a-ZrO2 with a Sr3Hf overlayer, with 4.5 interfacial O atoms per nm²; ML-r²SCAN (remark: a learned potential made the glass); unrelaxed W_sep: 3.52 J m⁻²
Ir3Pd on amorphous Al2O3; ML-r²SCAN (remark: a learned potential made the glass); unrelaxed W_sep: 1.24 J m⁻²